A fitted model's guesses for materials that may not exist (not first-principles results).

Formula & Space group & System & Functional & Remark & Result \\
\hline
BiCoTeO6 & P-31c & - & ML-r2SCAN+U & - & ionic permittivity 16.7 \\
CuFeOSe & P4/nmm & - & ML-r²SCAN & - & 66 component of the elastic stiffness tensor in Voigt notation 49.8 GPa \\
Y3GaS6 & Cmc2_1 & Zr_{Y}, Δμ at the growth limit of lowest defect ΔHf & ML-r2SCAN with HSE06 band edges & further charges may be stable & energy of formation for net charge -1 with the electron chemical potential at the VBM 3.59 eV \\
YBiO2Te & P2_1/m & - & ML-r²SCAN & - & ionic permittivity 19.3 \\
Hf2Mn3Si4 & P2_1/c & - & ML-r²SCAN & - & cohesive energy of the solid 5.18 eV per atom \\
MnAlO2(BO3) & Cmc2_1 & - & ML-r2SCAN+U & - & phonon free energy at 298 K 86 meV per atom \\
Cr3Co7Al6 & P-4m2 & - & ML-r²SCAN & - & Young's modulus (Y) 275 GPa \\
SrBi4O8 & Cmcm & - & ML-HSE06 & - & electronic part of the polarisability (αel) 31.7 Å³ per formula unit \\
InCo16Ni13SbPd & Fm-3m & - & ML-r²SCAN & - & Debye temperature θD 435 K \\
Sn2(PO4)I & P2_1/c & - & ML-r²SCAN & - & bulk modulus −V(∂P/∂V) 20 GPa \\
Y6Zn9In9Sn2Au12 & Cmmm & - & ML-r²SCAN & - & phonon free energy at 600 K -229 meV per atom \\
Li2CoSn5 & I-42d & - & ML-r²SCAN & - & resistivity–mean free path product (ρλ) 29.7 ×10⁻¹⁶ Ω m² \\